Estimates for ideal, clean interfaces

Q: What does ML-r2SCAN+rVV10 give for Cu2SnTe3 (010)/Nb3Si2 (110)?
A: The work of separation is 2.41 J/m².

Task: estimate the ML-r2SCAN+rVV10 result for P42/mnm RuO2(100) on R-3m La2GeI2(0001) (remark: this method failed a lab check: work of separation).
Answer: work of separation 0.28 J/m²

Task: estimate the ML-r2SCAN+rVV10 result for Ca(001) on Mo2N(100) (anti-anatase structure) (remark: this method has passed no lab check, and failed one on pairs that react).
Answer: work of separation 1.86 J/m²

Task: estimate the ML-r2SCAN+rVV10 result for TaNi3 (001)/CaIr2P2 (0001) (remark: this method failed a lab check: work of separation).
Answer: work of separation 3.24 J/m²

Q: What does ML-r2SCAN+rVV10 give for tantalum (110)/strontium pyrotantalate (010) (remark: this method failed a lab check: work of separation)?
A: The work of separation is 1.45 J/m².

Q: What does ML-r2SCAN+rVV10 give for tetraindium triselenide (010)/tetragonal lead titanate (100)?
A: The work of separation is 0.34 J/m².

Task: estimate the ML-r2SCAN+rVV10 result for β-Co (100)/hexagonal niobium nitride (10-10).
Answer: work of separation 3.22 J/m²

Q: What does ML-r2SCAN+rVV10 give for niobium-tin (100)/monoclinic bismuth vanadate (010) (remark: this method failed a lab check: work of separation)?
A: The work of separation is 2.67 J/m².